Machine-learning estimates, not calculations

{"formula": "trigonal neodymium oxide (0001)/orthorhombic aluminum tetraoxycarbide (110) junction", "xc": "ML-r2SCAN+rVV10", "ideal work of separation [J/m2]": 1.5}
{"formula": "cubic diiridium phosphide (110)/tetragonal iridium oxide (100) junction", "xc": "ML-r2SCAN+rVV10", "ideal work of separation [J/m2]": 2.5}
{"formula": "orthorhombic tetraindium tritelluride (010)/tetragonal Cu2CdGeTe4(001) junction", "xc": "ML-r2SCAN+rVV10", "ideal work of separation [J/m2]": 0.3}
{"formula": "cubic TbHg(100)/orthorhombic scandium digermanide (021) junction", "xc": "ML-r2SCAN+rVV10", "ideal work of separation [J/m2]": 2.6}
{"formula": "hexagonal titanium(10-11)/tetragonal VNi3(112) junction", "xc": "ML-r2SCAN+rVV10", "ideal work of separation [J/m2]": 5}
{"formula": "cubic holmium arsenide (100)/tetragonal tantalum borate (110) junction", "xc": "ML-r2SCAN+rVV10", "remark": "this method failed a lab check: work of separation", "ideal work of separation [J/m2]": 0.9}
{"formula": "P6/mmm YCu5(0001) on Fm-3m Cu(100)", "xc": "ML-r2SCAN+rVV10", "ideal work of separation [J/m2]": 3.5}
{"formula": "tetragonal Ta3B2(110)/cubic ThGe(100) junction", "xc": "ML-r2SCAN+rVV10", "ideal work of separation [J/m2]": 3.1}
{"formula": "hexagonal Pt2Ge(10-11)/cubic barium selenide (100) junction", "xc": "ML-r2SCAN+rVV10", "remark": "this method failed a lab check: work of separation", "ideal work of separation [J/m2]": 1.2}
{"formula": "tetragonal Nb3Si2(110)/monoclinic ditellurium pentoxide (001) junction", "xc": "ML-r2SCAN+rVV10", "remark": "this method failed a lab check: work of separation", "ideal work of separation [J/m2]": 2.7}
{"formula": "orthorhombic lanthanum rhodate (110)/rhombohedral MgB9N(0001) junction", "xc": "ML-r2SCAN+rVV10", "ideal work of separation [J/m2]": 2.5}
{"formula": "monoclinic indium germanate (110)/cubic scandium fluoride (110) junction", "xc": "ML-r2SCAN+rVV10", "ideal work of separation [J/m2]": 1.2}
{"formula": "Pbca PdS2(001) on Fm-3m Rb2Se(110)", "xc": "ML-r2SCAN+rVV10", "ideal work of separation [J/m2]": 0.4}
{"formula": "Si-terminated W5Si3-type pentatungsten trisilicide (110) covered by strontium(001)", "xc": "ML-r2SCAN+rVV10", "remark": "this method has passed no lab check, and failed one on pairs that react", "ideal work of separation [J/m2]": 1.7}
{"formula": "Cmcm ZrTe5(010) on Fm-3m Pt(100)", "xc": "ML-r2SCAN+rVV10", "ideal work of separation [J/m2]": 1.8}
{"formula": "orthorhombic gallium(100)/hexagonal tungsten diselenide (0001) junction", "xc": "ML-r2SCAN+rVV10", "remark": "this method failed a lab check: work of separation", "ideal work of separation [J/m2]": 0.4}
{"formula": "cubic aluminum(110)/cubic gallium antimonide (110) junction", "xc": "ML-r2SCAN+rVV10", "remark": "this method failed a lab check: work of separation", "ideal work of separation [J/m2]": 0.9}
{"formula": "orthorhombic zirconium monosilicide (001)/orthorhombic Pd2B(101) junction", "xc": "ML-r2SCAN+rVV10", "ideal work of separation [J/m2]": 3.3}
{"formula": "monoclinic molybdenum dioxide (10-1)/hexagonal hafnium(0001) junction", "xc": "ML-r2SCAN+rVV10", "ideal work of separation [J/m2]": 4.3}
{"formula": "tetragonal dimolybdenum nitride (001)/tetragonal copper dialuminide (211) junction", "xc": "ML-r2SCAN+rVV10", "ideal work of separation [J/m2]": 2.8}
{"formula": "hexagonal niobium gallium carbide (0001)/orthorhombic SrCaSi(001) junction", "xc": "ML-r2SCAN+rVV10", "remark": "this method failed a lab check: work of separation", "ideal work of separation [J/m2]": 2.1}
{"formula": "cubic gold(110)/tetragonal SrNb4O6(001) junction", "xc": "ML-r2SCAN+rVV10", "ideal work of separation [J/m2]": 1.8}
{"formula": "hexagonal titanium diboride (0001)/hexagonal Ti2GaN(10-11) junction", "xc": "ML-r2SCAN+rVV10", "ideal work of separation [J/m2]": 4.6}
{"formula": "orthorhombic chrome carbide (001)/tetragonal rubidium azide (001) junction", "xc": "ML-r2SCAN+rVV10", "remark": "this method failed a lab check: work of separation", "ideal work of separation [J/m2]": 2}